Approximate values from a learned model for real and hypothetical materials (not calculations):

- RuW₁₅ [Pm3̄m, #221]: ML-GGA-PBEsol room-temperature resistivity 8.9 micro-ohm cm
- film of AlSi on amorphous ZrO₂, with 4.5 interfacial O atoms per nm²: ML-r²SCAN (remark: a learned potential made the glass; this method failed a lab check) EWF 3.65 eV
- Mg2HfV2O6 [Pnma]: ML-r²SCAN+U (remark: without LO-TO splitting) top zone-centre optical mode 669 1/cm
- CdMg₂Te₃ [Cc, #9], Te antisite on the Cd site (Te_Cd): ML-r²SCAN+rVV10 with HSE06 band edges (remark: further charges may be stable) (0/−) thermodynamic transition level above the valence band edge 1.82 eV
- (SiO₂)₀.₆₃₉(Sc₂O₃)₀.₂₁₁(Al₂O₃)₀.₀₇₅(Y₂O₃)₀.₀₇₅ glass: ML-r²SCAN (remark: a learned potential made the glass) formation energy -3.26 eV atom⁻¹
- MnAgBr₂ [I4̄2d, #122], (102)-oriented surface: ML-r²SCAN+rVV10 ionisation energy 5.94 eV
- Mn3Rh3Si2C [Pn-3m], (211) surface: ML-r²SCAN E_surf 1.71 J/m^2
- Ag₂CaGeSe₄ [I4̄2m, #121]: ML-r²SCAN (remark: without LO-TO splitting) top zone-centre optical mode 272 1/cm
- TaNbFe2SbPd [P21]: ML-r²SCAN+rVV10, without spin-orbit coupling, over all directions average electron effective mass 0.99 m0
- Ca3HfAgS3O15 [P2]: ML-r²SCAN (remark: without LO-TO splitting) top zone-centre optical mode 1181 1/cm
- cubic LiBr(100)/trigonal CaMg₂Sb₂(0001) interface: ML-r²SCAN+rVV10 (remark: this method failed a lab check) work per unit area to separate the interface into two free surfaces 0.44 J/m^2
- Al₀.₉₃₇₅Ga₀.₀₆₂₅As₀.₅P₀.₅/AlSb₀.₀₆₂₅P₀.₉₃₇₅ on GaSb(110): ML-HSE06 with spin–orbit coupling (remark: this method failed a lab check) VBO (Al₀.₉₃₇₅Ga₀.₀₆₂₅As₀.₅P₀.₅ relative to AlP₀.₉₃₇₅Sb₀.₀₆₂₅) -0.06 eV
- gadolinium oxyselenide (Gd₂O₂Se) [P31m, #157]: ML-HSE electronic part of the relative permittivity (ε_el) 5.12
- amorphous Nb0.7Ge0.3O2.35 on monolayer MoTe2: ML-r²SCAN with hybrid band edges (remark: a learned potential made the glass; this method failed a lab check) conduction band discontinuity (barrier for electrons) -0.03 eV
- AlPd₃La₃ [Cmcm, #63], interstitial Pd diffusion, path: the easiest: ML-r²SCAN on a learned potential's paths diffusion barrier 0.56 eV
- α-Al(111)/hexagonal LaCu₂(101̄1) interface: ML-r²SCAN+rVV10 (remark: this method failed a lab check) work per unit area to separate the interface into two free surfaces 2.29 J/m^2
- Ta₃TiHg₃TlO₁₄ [R3̄m, #166]: ML-r²SCAN+rVV10 E_form -2.17 eV atom⁻¹
- Ga₂O₃–In₂O₃ glass (53 mol% Ga₂O₃, 47 mol% In₂O₃): ML-r²SCAN (remark: a learned potential made the glass) static relative permittivity 13.8
- NdMg2Ag [Fm-3m]: ML-r²SCAN E_form -0.15 eV atom⁻¹
- CuAu(101) on VSi-ended V3Si(001) (A15 structure): ML-r²SCAN+rVV10 (remark: this method failed a lab check) reversible work per unit area to separate the interface into two free surfaces 3.37 J/m^2
- C₅H₈O₅ [C2, #5]: ML-r²SCAN+rVV10 estimated electronic band gap 5.21 eV
- BL Ta₂AgS₄: ML-r²SCAN+rVV10 (remark: this method failed a lab check) energy per unit area required to separate the layers 0.404 J/m^2
- tetragonal LaCuOSe(102)/tetragonal Si₃Ge(110) [diamond structure (100)] interface: ML-r²SCAN+rVV10 (remark: this method failed a lab check) work per unit area to separate the interface into two free surfaces 1.29 J/m^2
- Ge₁₄Te₄₀S₄₆ glass (at.%): ML-r²SCAN+rVV10 (remark: a learned potential made the glass) mass density 4.09 g cm⁻³